# Values estimated by a neural network for possibly hypothetical materials (not first-principles results)

crystal, symmetry, system, theory, remark, result
Zn0.75Mg0.25Se/Al0.625Ga0.375As0.875P0.125 on Si0.75Ge0.25(001), -, -, ML-HSE06 with spin–orbit coupling, this method failed a lab check, electron barrier from the first layer into the second 0.15 eV
amorphous SiO₂/HfO₂ stack with an oxide layer whose cations are 75% dysprosium and 25% molybdenum, -, -, ML-r²SCAN, a learned potential made the glass; this method failed a lab check; the HfO2 is largely crystalline, threshold shift -0.290 V
triclinic Al₄VN₃O₁₆, "P1̄, triclinic", -, ML-r²SCAN, -, static dielectric constant 6.26
orthorhombic Ca₄ScAsS₄, "Fmmm, orthorhombic", -, ML-HSE06+D3, -, predicted band gap 0.98 eV
orthorhombic SrSnTiO₄, "P2₁2₁2₁, orthorhombic", -, ML-r²SCAN, -, electronic permittivity by r2SCAN 4.68
a-Nd₀.₇Ta₀.₃Te₁.₈–GaN interface, -, -, ML-r²SCAN with hybrid band edges, a learned potential made the glass; this method failed a lab check; 4f levels left out, electron barrier 0.90 eV
a-Mg₀.₃₇Al₀.₃₇Si₀.₂₃Ti₀.₀₃O₁.₄₄₅, -, -, ML-r²SCAN, a learned potential made the glass, formation energy -3.00 eV/atom
triclinic C₂₀H₂₀Cl₄CuN₁₄, "P1̄, triclinic", -, ML-r²SCAN+rVV10, -, mean electron effective mass 21.9 electron masses
tetragonal ordered Cd₀.₂Zn₀.₈Te, "I4̄m2, tetragonal", -, ML-r²SCAN, -, electronic permittivity 7.76
Ge(100) covered by Fe₃Pt, -, -, ML-r²SCAN, -, interface energy 1.59 J/m²
orthorhombic MgPdO, "Imma, orthorhombic", (121) surface plane, ML-r²SCAN, -, work function 4.12 eV
tetragonal LuY₂PtC, "P4mm, tetragonal", -, ML-r²SCAN, -, plasma frequency 3.24 eV
Pd(111)–1L-BiOCl interface, -, -, ML-r²SCAN+rVV10, -, unrelaxed work of separation 0.61 J/m²
orthorhombic VOSe, "Pnma, orthorhombic", (001) surface plane, ML-r²SCAN+rVV10, -, surface energy 0.21 J/m²
tetragonal MgZrScInAu₂Se₇, "P4₁, tetragonal", -, ML-r²SCAN+rVV10, -, hole mass 0.76 m_e
orthorhombic BaYCuO₃, "Pnma, orthorhombic", (001) surface plane, ML-r²SCAN, -, surface energy 0.83 J/m²
hexagonal Cs₃Sr₅MgV₃O₁₂F₆, "P6₃/m, hexagonal", -, ML-r²SCAN, -, hole mass 10.8 m_e
monoclinic AgAlTeSe, "Cc, monoclinic", Te vacancy, ML-DD-RSH-CAM, further charges may be stable, transition level above valence band (0/-1) 1.64 eV
"junction between K₀.₅Na₀.₅Ta₀.₇₅Nb₀.₂₅O₃ and KTaO₃, coherently strained to (001)-oriented BiScO₃", -, -, an ML model of a dielectric-dependent hybrid with spin–orbit coupling, this method failed a lab check, hole barrier from the first layer into the second 0.08 eV
cubic PaMg₃, "Pm3̄m, cubic", (100) surface plane, ML-r²SCAN, -, surface energy 1.14 J/m²
Co₀.₈₈Sc₀.₀₆B₀.₀₆ metallic glass, -, -, ML-r²SCAN, a learned potential made the glass, density 8.18 g/cm³
AlN(112̄0) [P6₃mc]/Bi₂Se₃(0001) [R3̄m], -, -, ML-r²SCAN+rVV10 with HSE06 band edges, -, valence offset (film less substrate) -0.71 eV
NaBeAs, P63/mmc, (11-24) surface, ML-r²SCAN, -, surface energy 0.71 J/m²
triclinic W₂Se₉, "P1̄, triclinic", -, ML-r²SCAN and r²SCAN+rVV10, -, electronic permittivity 8.8